Note: every value here is a machine-learned estimate of the named method's result; none was calculated or measured. Some random noise has been added.

For vanadium at an interstitial site placed at the Rh2Si (Co2Si type)-on-Si(111) interface (remark: an idealized interface), we find the ML-r2SCAN best-site segregation energy to be -2.33 eV.
In this work, the dopant segregation energy for an interstitial Mo atom placed at the Bi-on-Si(001) interface (remark: an idealized interface) at the ML-r2SCAN level is -0.3 eV.
The interfacial segregation energy (energy at the preferred interface site, taking the semiconductor interior as zero) for the Ir/Si(111) interface with a single Be atom replacing Si (remark: an idealized interface), according to ML-r2SCAN, is -1.2 eV.
For an interface between TaB and Si(110) containing S on the Si sublattice (remark: an idealized interface), we find the ML-r2SCAN interfacial dopant segregation energy to be -2.2 eV.
For a single S interstitial at the Ge(111) face beneath a layer of Li (bcc) (remark: an idealized interface), the segregation energy (negative when the best interface site is more stable than a site inside the semiconductor) at the ML-r2SCAN level of theory is about -5.7 eV.
Next is one Ga atom in place of a host Si atom at the boundary between Si(111) and a film of Pb (remark: an idealized interface), where ML-r2SCAN puts the interface segregation energy (lowest-energy interface site minus semiconductor bulk site) at -1.3 eV.
The entry for Se at a site normally held by Si at the interface of amorphous Zr0.7La0.3O1.85 on Si(001) (remark: an idealized interface; a learned potential made the glass) records the ML-r2SCAN interfacial segregation energy as -1.0 eV.
ML-r2SCAN puts the solute segregation energy (energy with the dopant at its preferred interface site less that with it in the semiconductor) for an extra Mn atom between lattice sites at the In/Si(110) interface (remark: an idealized interface) at -1.08 eV.
For reference, the ML-r2SCAN interface segregation energy (lowest-energy interface site minus semiconductor bulk site) for a single As atom replacing Si placed at the Hf5Si3 (Mn5Si3 type)-on-Si(111) interface (remark: an idealized interface) is about -0.86 eV.
At the ML-r2SCAN level, the dopant segregation energy (best interface site relative to the semiconductor interior, negative if the interface is preferred) for the Pt_i defect at the interface of SiGe(001) with an overlayer of Pd2Ge (remark: an idealized interface) is -1.8 eV.
Using ML-r2SCAN, we find that the best-site segregation energy for interstitial Hf at the buried interface of CaAl2-covered Si(001) (remark: an idealized interface) is about -2.8 eV.
For an extra W atom between lattice sites at the Si(001) face beneath a layer of amorphous Sc0.6La0.4O1.5 (remark: an idealized interface; a learned potential made the glass), ML-r2SCAN gives the dopant segregation energy (positive if the dopant prefers the semiconductor interior to every interface site) as -1.27 eV.
For a system consisting of an interface between V and Si(110) containing a single Al interstitial (remark: an idealized interface), the ML-r2SCAN segregation energy (dopant energy at the best interface site minus that inside the semiconductor) is -3.10 eV.
For reference, the ML-r2SCAN best-site segregation energy for an extra Cr atom between lattice sites where TiRu meets Si(001) (remark: an idealized interface) is -2.5 eV.
What does ML-r2SCAN give for the segregation energy (energy change on moving the dopant from inside the semiconductor to its most stable interface site) of In substituting for Si where amorphous Hf0.7Al0.3O1.59N0.18 meets SiGe(001) (remark: an idealized interface; a learned potential made the glass)? 0.1 eV.
For the As_Ge substitutional defect in the interfacial region of VRh/Ge(001) (remark: an idealized interface), the bulk-to-interface segregation energy expected from ML-r2SCAN is -0.9 eV.
When an interstitial N atom at the plane of contact between ScGe and SiGe(110) (remark: an idealized interface) is treated with ML-r2SCAN, the segregation energy per dopant atom is -2.4 eV.
System: a single O interstitial at the interface of Si(110) with an overlayer of NiP3 (remark: an idealized interface); functional: ML-r2SCAN; best-site segregation energy (interface minus semiconductor interior): -0.32 eV.
